## Si$_{26}$Te$_{16}$Se$_{58}$ glass
ML-r²SCAN+rVV10 results
remark: a learned potential made the glass
density: 3.75 g/cm³

## Co(TeO3)2 (space group P21/c), Cr on Te's site
ML-r²SCAN with HSE06 band edges results
remark: further charges may be stable
transition level above valence band (+1/0): 1.31 eV